Compound; Symmetry; Functional; Size of the spin polarisation at Fermi level [%]
Mg2Al10Co3Sn15Pb10; No. 129; ML-r2SCAN; 2